Properties predicted by machine learning (not first-principles results)

We ran ML-HSE06+SOC on AlAs/In0.1875Al0.3125Ga0.5P on InP(001) (remark: this method failed a lab check) and found that its electron barrier from the first layer into the second is -0.10 eV.
When the In0.0625Al0.9375As0.8125P0.1875/In0.0625Al0.625Ga0.3125As heterojunction, (001) orientation, at the in-plane lattice constant of GaAs is calculated with ML-HSE06+SOC (remark: this method failed a lab check), the electron barrier from the first layer into the second is 0.23 eV.
We ran ML-HSE06+SOC on the SiGe (Ge fraction 0.4375)/In0.5Al0.5As0.625P0.375 heterojunction, (110) orientation, at the in-plane lattice constant of GaAs (remark: this method failed a lab check) and found that its electron barrier from the first layer into the second is 0.24 eV.
When the ZnSTe (Te fraction 0.5625)/MgSTe (Te fraction 0.125) heterojunction, (110) orientation, at the in-plane lattice constant of InP is calculated with ML-HSE06+SOC (remark: this method failed a lab check), the electron barrier from the first layer into the second is 0.26 eV.